Estimated by a model fitted to DFT

| Crystal | Functional | Remark | Ideal work of separation [J m⁻²] |
|---|---|---|---|
| Ti5Al2C3 (0001) on PtF4 (100) | ML-r2SCAN+rVV10 | this method failed a lab check: work of separation | 6.3 |
| Im-3m W(100) on Ccce AuSn4(010) | ML-r2SCAN+rVV10 | - | 3.2 |